Neural-network predictions for real and hypothetical materials (not first-principles results)

With ML-DFT (r2SCAN), we obtain for Hf2Se3 (C2/m, #12) a G-modulus of 44.8 GPa.

Calculations on As2PdZr2 (P63/mmc, #194) with ML-DFT (r2SCAN) yield a G-modulus of 49 GPa.

With ML-DFT (r2SCAN), we obtain for Cd3Na14O20Sb4 (P1, #1) a G-modulus of 43.1 GPa.

Calculations on Ir2Se3Si3 (C2/m, #12) with ML-r2SCAN+rVV10 yield a G-modulus of 83 GPa.

Calculations on K3LiO5PbSn (C2/m, #12) with ML-DFT (r2SCAN) yield a G-modulus of 30.4 GPa.

Calculations on O4ScTiV (Pbam, #55) with ML-r2SCAN+U yield a G-modulus of 77 GPa.

Calculations on SiPt3 (Pm-3m) with ML-DFT (r2SCAN) yield a G-modulus of 76 GPa.

With ML-DFT (PBEsol), we obtain for InPd2SbSn2 (R-3m, #166) a G-modulus of 21.4 GPa.

Calculations on Sc5Zn6Zr (Cmmm, #65) with ML-DFT (r2SCAN) yield a G-modulus of 47.9 GPa.

With ML-DFT (r2SCAN), we obtain for Au2LiNaO6Ti2 (P2/c, #13) a G-modulus of 48.1 GPa.

Calculations on Al19Pt7Rh2Y (C2/m, #12) with ML-DFT (r2SCAN) yield a G-modulus of 72 GPa.

With ML-DFT (r2SCAN), we obtain for HfNbSn4 (I4/mcm, #140) a G-modulus of 50 GPa.